Estimated by a model fitted to DFT

Within ML-estimated r2SCAN+rVV10, the interface between Sr(111) and ruthenium diboride-type OsB2(110) (remark: this method has passed no lab check, and failed one on pairs that react) is found to have an ideal work of separation of 2.16 J/m^2. Pm-3m TiRu(110) on R-3 Mo3Te4(10-11) was studied in ML-estimated r2SCAN+rVV10, where its ideal work of separation equals 2.12 J/m^2. Within ML-estimated r2SCAN+rVV10, a cubic ErNiSb(110)/tetragonal Sr4As2O(110) junction is found to have an ideal work of separation of 0.99 J/m^2. Within ML-estimated r2SCAN+rVV10, an orthorhombic SrHfO3(010)/tetragonal Cu2ZnSnSe4(100) junction is found to have an ideal work of separation of 0.51 J/m^2.